Estimated by a model fitted to DFT

Task: estimate the surrogate DFT-HSE06 result for La on Hf's site next to interstitial N in monoclinic HfO2 (P21/c).
Answer: E_bind for (La_Hf–N_i)^-2 formed from La_Hf^-1 + N_i^-1 (isolated defects minus complex) 0.16 eV